Calculated results with some random noise added

monoclinic HfO2, F_O-Sc_Hf complex / approximate HSE06 / transition level above valence band (+1/0) 0.17 eV
4H-SiC in P63mc, Al_Si-Ge_Si complex / approximate HSE06 / binding energy for all-neutral constituents -0.11 eV
Al2O3 in R-3c, mobile interstitial Si with charge 0, corundum / approximate r2SCAN / migration barrier (within the (0 0 1) plane) 2.54 eV
cubic GaAs, Si substituting for Ga beside N on the As site / approximate HSE06 / E(+1/-1) − E_VBM 1.4 eV
α-quartz SiO2 in P3221, complex of boron at a silicon site and a K_i interstitial / approximate HSE06 (remark: the host may rearrange around B_Si–K_i(-2); some electrons of B_Si–K_i(-2) may be the host's own; the host may rearrange around K_i(-1)) / pair binding energy (B_Si(-1) + K_i(-1) → B_Si–K_i(-2)) -1.01 eV
HfZrO4 in Pc, tantalum substituting for hafnium paired with a hydrogen atom at an interstitial site, an ordered alloy / approximate HSE06 (remark: some electrons of Ta_Hf–H_i(-5) may be the host's own; Ta_Hf–H_i(-5) may not be converged; some electrons of Ta_Hf(-4) may be the host's own) / binding energy for Ta_Hf(-4) + H_i(-1) → Ta_Hf–H_i(-5) -0.06 eV
wurtzite GaN, Al_Ga substitution next to C substituting for Ga / approximate HSE06 (remark: at or just beyond a band edge in HSE06) / +1/0 thermodynamic level (from VBM) 2.83 eV